Machine-learning estimates, not calculations

{"compound": "beta-Ga₂O₃", "system": "substitutional aluminum on the gallium site next to a vanadium interstitial defect", "method": "ML-predicted HSE06", "binding energy (positive if they attract) (Al_Ga(0) + vanadium_i(0) → Al_Ga–vanadium_i(0)) [eV]": 0.02}
{"compound": "In₂O₃", "space_group": "#206", "system": "diffusion of interstitial palladium, bixbyite, neutral charge state", "method": "ML-predicted r²SCAN", "migration barrier [eV]": 0.63}
{"compound": "cubic CdTe", "system": "lanthanum–tin complex (LaCd–SnCd)", "method": "ML-estimated HSE06", "remark": "shallow levels aren't counted", "transition level above valence band (+3/+1) [eV]": 0.61}
{"compound": "CaF2", "space_group": "Fm-3m", "system": "Sc on Ca's site next to a vacancy of F", "method": "estimated HSE06", "binding energy (positive if they attract) (between neutral defects) [eV]": 0.95}
{"compound": "anatase (TiO₂)", "system": "arsenic–fluorine complex (As_Ti–Fᵢ)", "method": "ML-HSE06", "binding energy (positive if they attract) (between neutral defects) [eV]": 2.58}
{"compound": "InGaZnO₄", "space_group": "#10", "system": "fluorine–tantalum complex (FO–TaZn), long-range-ordered alloy", "method": "estimated HSE06", "binding energy (positive if they attract) (Fermi level at the valence band's top) [eV]": -1.02}
{"compound": "diamond cubic Si", "space_group": "Fd-3m", "system": "interstitial F next to interstitial Si", "method": "ML-predicted HSE06", "binding energy (positive if they attract) (F_i(+1) + Si_i(0) → F_i–Si_i(+1)) [eV]": 1.98}
{"compound": "m-HfO₂", "system": "strontium–manganese complex (Sr_Hf–Mnᵢ)", "method": "ML-HSE06", "binding energy (positive if they attract) (Sr_Hf(-2) + Mn_i(+4) → Sr_Hf–Mn_i(+2)) [eV]": 2.47}
{"compound": "2H-MoS₂", "system": "beryllium–rhenium complex (BeMo–ReMo)", "method": "ML-HSE06", "remark": "shallow levels aren't counted", "transition level above valence band (0/-1) [eV]": 0.18}
{"compound": "wurtzite AlN", "space_group": "P63mc", "system": "La on Al's site next to interstitial Li", "method": "estimated HSE06", "remark": "shallow levels aren't counted", "transition level above valence band (+1/-1) [eV]": 5.29}
{"compound": "α-quartz GeO2", "space_group": "P3121", "system": "Mg on Ge's site next to interstitial H", "method": "ML-HSE06", "remark": "shallow levels aren't counted", "transition level above valence band (+1/0) [eV]": 1.85}
{"compound": "C-type Sc₂O₃", "system": "yttrium–vacancy complex (YSc–VSc)", "method": "ML-estimated HSE06", "binding energy (positive if they attract) (Y_Sc(0) + v_Sc(0) → Y_Sc–v_Sc(0)) [eV]": 0.32}